# Approximate values from a learned model (not simulated directly)

With ML-r2SCAN+rVV10, we obtain for Er1 S6 Y3 in P-1, No. 2 a bulk modulus K of 72 GPa.